Formula	Functional	Remark	Predicted Tauc-plot optical bandgap [eV]
Te0.44Ag0.34Hf0.22 glass	ML-r²SCAN with HSE06's shift	a learned potential made the glass; this method failed a lab check	1.48
Pb0.41S0.35Se0.24 glass	ML-r²SCAN with HSE06's shift	a learned potential made the glass; this method failed a lab check	1.38
Sb0.47S0.25Te0.19Ag0.09 glass	ML-r²SCAN with HSE06's shift	a learned potential made the glass; this method failed a lab check	0.57
amorphous Fe95Zr5 oxynitride with 67% N	ML-r²SCAN with HSE06's shift	a learned potential made the glass; this method failed a lab check	2.71